Within ML-DD-RSH-CAM, F_S in PdS (palladium sulfide) (space group P4_2/m, tetragonal) (remark: further charges may be stable) is found to have a transition level above valence band (+1/0) of 0.73 eV.
Within ML-DFT (r2SCAN), Sr4TiN4 (space group P-1, triclinic) is found to have a shear modulus of 33.9 GPa.
Tl3LaY2S6 (space group C2/m, monoclinic) was studied in ML-r2SCAN+rVV10, where its static permittivity equals 22.3.
Zr_Br in CrInS4Br2O16 (space group P-1, triclinic) was studied in ML-r2SCAN with HSE06 band edges (remark: further charges may be stable), where its transition level above valence band (+1/0) equals 2.30 eV.